Machine-learning estimates for materials that may not exist (not first-principles results):

amorphous Ti60As40 oxynitride with 24% N was studied in an ML model of a learned potential, where its density equals 4.31 g/cm³.
Within an ML model of a learned potential, amorphous (Al2O3)0.341(SiO2)0.45(Sc2O3)0.209 is found to have a density of 2.92 g/cm³.